Properties predicted by machine learning for real and hypothetical materials

Compound	Symmetry	Case	Theory	Remark	Result
Au1 Co2 Fe17 Y1 Zr3	Imm2, No. 44	-	ML-r2SCAN	-	bulk modulus 145 GPa
Sr5ZrGeN6	Pnnm	-	ML-r2SCAN	-	electron effective mass m* 0.39 m₀
N in the Au matrix (T = 550 K)	-	-	ML-r2SCAN	-	intergranular segregation free energy -0.34 eV
Be3 S1 Se3 V1	Pmc2_1, No. 26	antisite beryllium on the selenium sublattice, under the most favorable growth conditions for the defect	ML-r2SCAN+rVV10 with HSE06 band edges	further charges may be stable	E_form (E_F at midgap) 3.84 eV